Surrogate-model predictions for known or invented materials (not first-principles results).

ML-r2SCAN meta-GGA run on stack with a mixed oxide of lutetium (50%) and thallium (50%) between amorphous SiO2 and amorphous HfO2 (remark: a learned potential made the glass; this method failed a lab check; the HfO2 is largely crystalline) finished: threshold shift = -0.742 V
ML-r2SCAN meta-GGA run on stack with a mixed oxide of silver (50%) and vanadium (50%) between amorphous SiO2 and amorphous HfO2 (remark: a learned potential made the glass; this method failed a lab check; the HfO2 is largely crystalline) finished: threshold shift = -0.616 V
ML-r2SCAN meta-GGA run on stack with a mixed oxide of magnesium (75%) and phosphorus (25%) between amorphous SiO2 and amorphous HfO2 (remark: a learned potential made the glass; this method failed a lab check; the HfO2 is largely crystalline) finished: threshold shift = -0.314 V
ML-r2SCAN meta-GGA run on stack with a mixed oxide of niobium (75%) and tin (25%) between amorphous SiO2 and amorphous HfO2 (remark: a learned potential made the glass; this method failed a lab check; the HfO2 is largely crystalline) finished: threshold shift = -0.217 V
ML-r2SCAN meta-GGA run on stack with a mixed oxide of beryllium (75%) and strontium (25%) between amorphous SiO2 and amorphous HfO2 (remark: a learned potential made the glass; this method failed a lab check; the HfO2 is largely crystalline) finished: threshold shift = -0.315 V
ML-r2SCAN meta-GGA run on amorphous SiO2/HfO2 with an oxide layer of 50% Ca and 50% Pr (remark: a learned potential made the glass; this method failed a lab check; the HfO2 is largely crystalline) finished: threshold shift = -0.777 V
ML-r2SCAN meta-GGA run on stack with a mixed oxide of dysprosium (75%) and tantalum (25%) between amorphous SiO2 and amorphous HfO2 (remark: a learned potential made the glass; this method failed a lab check; the HfO2 is largely crystalline) finished: threshold shift = -0.268 V
ML-r2SCAN meta-GGA run on stack with a mixed oxide of rubidium (75%) and yttrium (25%) between amorphous SiO2 and amorphous HfO2 (remark: a learned potential made the glass; this method failed a lab check; the HfO2 is largely crystalline) finished: threshold shift = -1.736 V